crystal  symmetry  functional  result
NSiZr4 (101)  P4/mcc  ML-DFT-r2SCAN  surface energy 2.07 J/m2
O2P2Se  C2/m  ML-r2SCAN+D4  bulk modulus 16.5 GPa